Rough figures, taken from calculations and perturbed at random.

The table lists the approximate r2SCAN+rVV10 reversible work per unit area to separate the interface into two free surfaces for CuZn(110)/ZrO2-ended BaZrO3(001) (remark: this method failed a lab check: a work of adhesion's change between two substrates) as 0.5 J m-2.
For Fm-3m Mg2Sn(111) on P63mc CdSe(10-10), we find the approximate r2SCAN+rVV10 work per unit area to separate the interface into two free surfaces to be about 1.23 J m-2.
Approximate r2SCAN+rVV10 work per unit area to separate the interface into two free surfaces for V3Ge(100) on an Ag2GeS3(100) substrate (remark: this method failed a lab check: work of separation): about 2.9 J m-2.
Approximate r2SCAN+rVV10 work per unit area to separate the interface into two free surfaces for P6/mmm YSi2(11-20) on R-3m PtCoO2(01-12): about 1.9 J m-2.
For reference, the approximate r2SCAN+rVV10 work per unit area to separate the interface into two free surfaces for CuBSe2(110) on a Ba3W2O9(01-12) substrate is 0.67 J m-2.
For reference, the approximate r2SCAN+rVV10 reversible work per unit area to separate the interface into two free surfaces for Cr(110)/MoSi-ended Mo3Si(001) is 4.54 J m-2.
In approximate r2SCAN+rVV10, the work per unit area to separate the interface into two free surfaces associated with AlGaAs2(100) [zincblende (110)] on an Au2O3(110) substrate is about 3.36 J m-2.
Applied to Ir(111) on a Pt3Te4(0001) substrate, approximate r2SCAN+rVV10 gives the work per unit area to separate the interface into two free surfaces as 2.26 J m-2.
Modelling Sn(100) on an As2SO6(001) substrate (remark: this method failed a lab check: work of separation) with approximate r2SCAN+rVV10, one finds that the work per unit area to separate the interface into two free surfaces is 0.7 J m-2.
The reversible work per unit area to separate the interface into two free surfaces obtained with approximate r2SCAN+rVV10 for Pt(001)/polar orthorhombic hafnia-structured HfO2(210) (remark: this method failed a lab check: a work of adhesion's change between two substrates) is 2.07 J m-2.
The approximate r2SCAN+rVV10 prediction for the work per unit area to separate the interface into two free surfaces of W2C(010) on a PrCd(111) substrate is 4.20 J m-2.
Modelling TiAl(001) on an Ag3Sn(100) substrate with approximate r2SCAN+rVV10, one finds that the work per unit area to separate the interface into two free surfaces is about 4.19 J m-2.
